Rough figures, taken from calculations and perturbed at random

baddeleyite-type HfO2, extra, interstitial copper atom beside indium in place of one hafnium atom by approximate HSE06 (remark: the host may rearrange around In_Hf–Cu_i(-2)) => 0/-2 level below the conduction band minimum 0.77 eV
zinc-blende GaAs (F-43m), O on As's site next to interstitial H by approximate HSE06 => E_C − ε(+2/0) 1.07 eV
sinoite (Si2N2O), vacancy of O next to interstitial H by approximate HSE06 => transition level below conduction band (-1/-2) 0.19 eV